Cd2Si (Fm-3m, No. 225) displays an ML-estimated electron effective mass of 0.048 m₀.